The following values are all machine-learning estimates of the named functional's results, rather than calculations or measurements. Some random noise has been added.

For a defect pair of O-site Cl and interstitial Cl in A-La₂O₃, we find the ML-HSE06 pairing energy (energy released on pairing) for neutral defects to be 2.8 eV.
When a complex of substitutional cobalt on the aluminum site and a missing aluminum atom in wurtzite aluminum nitride is treated with ML-HSE06, the complex binding energy for neutral defects (positive means attraction) is 1.60 eV.
[ML-HSE06] The pairing energy (neutral pair from neutral constituents, energy cost of separating the pair) for a complex of tellurium at the oxygen position and an oxygen interstitial in rutile (TiO2) is 2.14 eV.
As for Nb on In's site next to interstitial Au in bixbyite In2O3 (Ia-3), the E<sub>b</sub> (neutral pair from neutral constituents, energy cost of separating the pair) with ML-HSE06 comes out at about 0.3 eV.
In this work, the binding energy (positive if they attract) (between neutral defects) for the Se_{P}–Cl_{i} complex in InP (indium phosphide) at the ML-HSE06 level is about 0.9 eV.
At the ML-HSE06 level, the pair binding energy (neutral pair from neutral constituents, positive means attraction) for a complex of an arsenic-on-fluorine substitution and a magnesium-on-calcium substitution (AsF–MgCa) in calcium fluoride (CaF2) (Fm-3m) is 1.6 eV.
In the ML-HSE06 description of the (Cl_O + Re_Zn) complex in zinc(II) oxide, the binding energy E_b for neutral pair from neutral constituents (energy released on pairing) is 0.6 eV.
Based on ML-HSE06, the binding energy (> 0 is attractive) for neutral defects for Zn-site Re adjacent to Zn-site Y in zinc-blende ZnS (F-43m) is estimated at about 0.92 eV.
If ML-HSE06 is used for a La–F defect pair (La(C)–Fᵢ) in diamond (carbon), the resulting binding energy (neutral defects, isolated defects minus complex) is about 1.9 eV.
Note that the ML-HSE06 E_bind for neutral defects (energy cost of separating the pair) for the As-Na pair (As_O–Na_Cu) in cuprite (Cu2O) is -0.4 eV.
The short answer is that the ML-HSE06 pairing energy for neutral pair from neutral constituents (> 0 is attractive) for the B$_\text{Al}$-P$_\text{Al}$ associate in alpha-Al$_{2}$O$_{3}$ (R$\bar{3}$c) is 2.36 eV.
